# A fitted model's guesses for known or invented materials

At the ML-r2SCAN meta-GGA level, V3CrMn2 in P4/mmm shows a plasma frequency of 4.1 eV. According to ML-r²SCAN+rVV10 with HSE06 band edges, I-43d Th3P4(100) on Cm AlGa3N4(010) [wurtzite (11-20)] has a valence offset (film less substrate) of 1.9 eV. At the ML-HSE06 with spin–orbit coupling level, Zn0.5Cd0.5Se/Zn0.8125Mg0.1875S0.375Te0.625 on Zn0.375Cd0.625Se(001) (remark: this method failed a lab check) shows an electron barrier from the first layer into the second of 0.7 eV. At the ML-DD-r²SCANH level, LiPa3O8 in I4/mmm shows a predicted band gap of 4.8 eV. At the ML-r2SCAN meta-GGA level, the (0001) facet of hafnium nitride in R-3m shows a surface energy of 2.5 J/m². According to ML-r2SCAN meta-GGA, the Sc3Si5–ZnO(10-10) interface has an interface energy of -3.2 J/m². According to ML-r2SCAN meta-GGA, Pb3Cr on amorphous Al2O3 (remark: a learned potential made the glass) has a unrelaxed work of separation of 0.3 J/m². According to ML-r²SCAN+rVV10, non-crystalline 64HfO2–22.3SiO2–12.2ZrO2–1.5La2O3 (mol%) (remark: a learned potential made the glass) has a density of 7.3 g/cm³. According to ML-r²SCAN+rVV10, bilayer AgAlO2 (remark: this method failed a lab check) has a work of separation of 0.43 J/m². According to ML-HSE06 hybrid DFT, Ag2 O4 Sr1 Ti1 in C2/c has a predicted band gap of 3.0 eV. According to ML-r²SCAN+rVV10, Fm-3m SrTe(100) on Pnma Cs2S(100) (remark: this method failed a lab check) has a work of separation of 0.2 J/m². At the ML-r²SCAN+rVV10 with HSE06 band edges level, I4/mmm Ba2ZrO4(001) contacted by Fm-3m Au(100) (remark: this method failed a lab check) shows an electron barrier of 2.5 eV. At the ML-r2SCAN meta-GGA level, the (10-10) surface of TbY3Bi2As4 in P63/mmc shows a surface energy of 0.8 J/m². According to an ML model of a learned potential, non-crystalline As30Sb10Se50S10 has a density of 4.3 g/cm³. According to ML-r2SCAN meta-GGA, a-Fe46Co28Li15Si11 (remark: a learned potential made the glass) has a density of 6.5 g/cm³. At the ML-r²SCAN+rVV10 level, Ag1 Ca2 Sb1 Se4 in P2/m shows a shear modulus of 28 GPa. According to ML-r²SCAN+rVV10 with HSE06 band edges, P63/mmc GaSe(0001)/P42/mnm ZnF2(101) has a valence offset (film less substrate) of 3.9 eV. According to ML-r²SCAN+rVV10 with HSE06 band edges, 1L BiOCl on a Pd(110) electrode (remark: this method failed a lab check) has an electron barrier of 0.0 eV. According to ML-HSE06 hybrid DFT, OsP4 in P-1 has an electronic permittivity of 13. According to ML-r2SCAN meta-GGA, Mg1 Rh3 Sn2 in Cmmm has a predicted band gap of 0.0 eV. At the ML-r²SCAN+rVV10 level, O17 Sc4 Si5 Sr1 in P-1 shows a mean electron effective mass of 11 electron masses. At the ML-r2SCAN meta-GGA level, a largely disordered Be3Pt gate electrode on a-ZrO2, with 2 O/nm² at the interface (remark: a learned potential made the glass; this method failed a lab check) shows an effective work function of 3.8 eV. At the ML-r²SCAN+rVV10 level, monolayer PdS2 on RhTe2 shows a unrelaxed work of separation of 0.3 J/m². According to ML-r2SCAN meta-GGA, Cu2IrPt5 in Cmmm has a formation energy of -0.1 eV per atom. According to an ML model of a learned potential, non-crystalline As31Ge24S39Te6 has a density of 3.7 g/cm³. According to ML-r²SCAN and PBEsol+U, Mg6 N8 Se1 W1 in Pm has a static dielectric constant of 9. At the ML-DD-r²SCANH with spin-orbit coupling level, Al3 As3 O8 S4 in P-421m shows a predicted band gap of 4.7 eV. At the ML-r2SCAN meta-GGA level, non-crystalline 46.1P2O5–29.7TiO2–10.2La2O3–14.1SrO (mol%) (remark: a learned potential made the glass) shows a static dielectric constant of 10. According to ML-r2SCAN meta-GGA, the (0 1 0) facet of Ga1 Ru2 Ti1 in Cmmm has a surface energy of 2.3 J/m². According to ML-HSE06 hybrid DFT, Sb at the Ge position in calcium metagermanate in P-1 (remark: further charges may be stable) has a transition level above valence band (+1/0) of 3.5 eV. According to ML-r2SCAN meta-GGA, N2 Y1 Zr1 in R-3m has a formation energy of -2.0 eV per atom. According to ML-r²SCAN+rVV10, non-crystalline 73.4ZnO–18.4Al2O3–8.2Ga2O3 (mol%) (remark: a learned potential made the glass) has a Young's modulus of 101 GPa.